Surrogate-model predictions

monoclinic HfO2 (P2_1/c, monoclinic), nearest-neighbor C_i–H_i pair by ML-predicted DFT-HSE06 => binding energy of the complex for neutral pair from neutral constituents (energy cost of separating the pair) 3.05 eV
wurtzite GaN (P6_3mc, hexagonal), nearest-neighbor Mo_Ga–O_N pair by ML-DFT-HSE06 (remark: shallow levels aren't counted) => (4+/3+) level relative to the valence band maximum 0.05 eV
4H-CSi (P6_3mc, hexagonal), nearest-neighbor P_C–Sr_C pair by estimated DFT-HSE06 => binding energy of the complex for P_C^1+ + Sr_C^1+ ⇌ (P_C–Sr_C)^2+ (energy cost of separating the pair) 0 eV